Estimates from a network trained on simulations for materials that may not exist.

We ran ML-r2SCAN+rVV10 with HSE06 band edges on the Li2S(111)/GaAs(110) interface and found that its conduction-band edge of Li2S above that of GaAs is 2.42 eV.
When the BiAlO3(11-20)/InGaAs2(001) [zincblende (100)] interface, fit 2 is calculated with ML-r2SCAN+rVV10 with HSE06 band edges, the conduction-band edge of BiAlO3 above that of InGaAs2 is 0.45 eV.
We ran ML-r2SCAN+rVV10 with HSE06 band edges on P42/mnm Bi2MgO6(110) on P63/mmc WS2(0001), fit 2 and found that its conduction-band edge of Bi2MgO6 above that of WS2 is -1.96 eV.
When the Mg3NF3(100)/Ta2O5(100) interface is calculated with ML-r2SCAN+rVV10 with HSE06 band edges, the conduction-band edge of Mg3NF3 above that of Ta2O5 is 2.07 eV.
When the Si3Ge(112) [diamond structure (110)]/ScPtSb(100) interface, fit 2 is calculated with ML-r2SCAN+rVV10 with HSE06 band edges, the conduction-band edge of Si3Ge above that of ScPtSb is -0.46 eV.
We ran ML-r2SCAN+rVV10 with HSE06 band edges on the BeO(10-10)/Se(10-10) interface and found that its conduction-band edge of BeO above that of Se is 5.28 eV.
We ran ML-r2SCAN+rVV10 with HSE06 band edges on the KInTe2(211)/AlInP2(100) [zincblende (110)] interface and found that its conduction-band edge of KInTe2 above that of AlInP2 is -0.78 eV.
We ran ML-r2SCAN+rVV10 with HSE06 band edges on the RbLaS2(10-14)/AlGaAs2(001) [zincblende (100)] interface and found that its conduction-band edge of RbLaS2 above that of AlGaAs2 is -0.08 eV.